A fitted model's guesses for materials that may not exist (not first-principles results).

[ML-r2SCAN] ordered Rb0.5K0.5Li3SiO4 (space group C2/m): distance to the next conduction band = 1.34 eV
[ML-r²SCAN+rVV10] B10H14Cl2O6S2 (space group P21/c): distance to the next conduction band = 0.02 eV
[ML-r2SCAN] ordered K0.5Rb0.5Ca2SbO5 (space group C2/c): distance to the next conduction band = 0.85 eV
[ML-r²SCAN+rVV10] BeAl2As2Te (space group P3m1): distance to the next conduction band = 0.17 eV
[ML-r²SCAN+rVV10] RaGa10S10 (space group Pbam): distance to the next conduction band = 0.06 eV
[ML-r²SCAN+rVV10] Cs3RbZnTe3As2 (space group P1): distance to the next conduction band = 0.41 eV
[ML-r²SCAN+rVV10] AlSbSeI2Br2 (space group P4/nmm): distance to the next conduction band = 0.13 eV
[ML-r2SCAN] KAl3As2Te2 (space group P-4m2): distance to the next conduction band = 0.22 eV
[ML-r²SCAN+rVV10] CsNa2Ba2Br7 (space group I4/mmm): distance to the next conduction band = 0.24 eV
[ML-r2SCAN] Sr3CdGe2O8 (space group P-3m1): distance to the next conduction band = 2.49 eV
[ML-r²SCAN+rVV10] Hg2P3Br (space group C2/c): distance to the next conduction band = 0.71 eV
[ML-r²SCAN+rVV10] RbBa2CaTl2Cl2F11 (space group P21/c): distance to the next conduction band = 0.29 eV
[ML-r²SCAN+rVV10] C14H12BaN2O10 (space group P-1): distance to the next conduction band = 0.07 eV
[ML-r²SCAN+rVV10] Y2SeS2 (space group P-3m1): distance to the next conduction band = 1.29 eV
[ML-r²SCAN+rVV10] Li2Al3AgTe3O3 (space group Cc): distance to the next conduction band = 0.57 eV
[ML-r2SCAN] SeOCl4 (space group R3m): distance to the next conduction band = 0.19 eV
[ML-r²SCAN+rVV10] C9H17Al10NO (space group P21): distance to the next conduction band = 0.09 eV
[ML-r2SCAN] KAu31S16 (space group R-3m): distance to the next conduction band = 0.10 eV
[ML-r2SCAN] Ag4BaPd3F12 (space group Im-3): distance to the next conduction band = 0.06 eV
[ML-r²SCAN+rVV10] GeTeSe4 (space group P21/c): distance to the next conduction band = 0.06 eV
[ML-r²SCAN+rVV10] RbAgClF (space group P-6m2): distance to the next conduction band = 3.37 eV
[ML-r²SCAN+rVV10] ordered K0.5Li0.5ScS2 (space group Cmcm): distance to the next conduction band = 0.05 eV
[ML-r2SCAN] Rb5La4Si4O16F (space group I-4): distance to the next conduction band = 0.03 eV
[ML-r2SCAN] KBa2GaO5 (space group Immm): distance to the next conduction band = 0.85 eV
[ML-r2SCAN] SrSb10O10S6 (space group C2/c): distance to the next conduction band = 0.00 eV
[ML-r²SCAN+rVV10] K4SrBr6 (space group Cmcm): distance to the next conduction band = 0.53 eV
[ML-r2SCAN] MgScIO6 (space group P-31c): distance to the next conduction band = 0.15 eV
[ML-r²SCAN+rVV10] C14H24N6O12S2In (space group P-1): distance to the next conduction band = 0.17 eV
[ML-r²SCAN+U] Y2MgMnO6 (space group R-3): distance to the next conduction band = 0.31 eV
[ML-r²SCAN+rVV10] C6H10N18O2 (space group P-1): distance to the next conduction band = 0.06 eV
[ML-r²SCAN+rVV10] Rb11I5Br6 (space group C2/m): distance to the next conduction band = 1.05 eV
[ML-r2SCAN] Zn4H2SCl4 (space group Cmc21): distance to the next conduction band = 0.66 eV